Machine-learned estimates follow: all values approximate what the named method would give, and none is a calculation or measurement. Some random noise has been added.

Here the binding energy (drop in energy from two distant neutral defects to one neutral pair) for the Pd adatom and Re on the Mo sublattice side by side in monolayer MoS2 is given by ML-predicted HSE06 as 1.6 eV.
Entry for the nearest-neighbour configuration of Ti on the Si sublattice and the Al_Si substitutional defect in 4H-SiC: ML-predicted HSE06 binding energy (drop in energy from two distant neutral defects to one neutral pair) = about 0.65 eV.
Estimated pair stabilization energy (energy saved by combining two neutral defects into a neutral complex) for a pair of adjacent defects in Si2N2O comprising one Bi atom in place of a host O atom and Li at an interstitial site (ML-predicted HSE06): about 2.7 eV.
The ML-predicted HSE06 value of the neutral complex binding energy for a single Mo interstitial in the first coordination shell of substitutional Fe on the B site in cubic BN is 2.4 eV.
When the 1NN complex of an extra vanadium atom between lattice sites with interstitial W in zinc-blende InP is treated with ML-predicted HSE06, the pair binding energy (neutral charge states, negative if unbound) is 2.4 eV.
The table lists the ML-predicted HSE06 binding energy (separated minus paired, all defects neutral) for monoclinic ZrO2 containing Mg at a site normally held by Zr and Bi substituting for O as nearest neighbours as about 4.0 eV.
Next is C substituting for Se and interstitial Ni in adjacent positions in the zinc-blende ZnSe lattice, where ML-predicted HSE06 puts the neutral-pair binding energy (positive when the pair is more stable than its separate neutral parts) at 3.3 eV.
